Surrogate-model predictions

compound & method & work per unit area to separate the interface into two free surfaces [J/m²] \\
\hline
film of Fd$\bar{3}$m PrMg$_2$ (110) on Cmcm ScGe (001) & ML-estimated r2SCAN+rVV10 & 2 \\
P6/mmm ScB2(11-20) on Cmcm TaB(111) & ML-estimated r2SCAN+rVV10 & 4.1 \\